ML-HSE06+SOC gives the InAs–In₀.₂₅Al₀.₇₅P₀.₄₃₇₅Sb₀.₅₆₂₅ heterointerface on ZnSe(001) (remark: this method failed a lab check) a conduction band step from InAs to In₀.₂₅Al₀.₇₅P₀.₄₃₇₅Sb₀.₅₆₂₅ of 0.7 eV. ML-DFT-r2SCAN predicts that Co₂NiGe₇ in No. 139 has a shear modulus G of 59 GPa. ML-DFT-r2SCAN predicts that largely disordered LuW on amorphous ZrO2 (remark: a learned potential made the glass; this method failed a lab check) has a Φm,eff of 3.5 eV. ML-r2SCAN+rVV10 predicts that a (010)-oriented Ra₃GeO surface in No. 7 (from the bulk band edges) has a VBM depth below vacuum of 2.0 eV.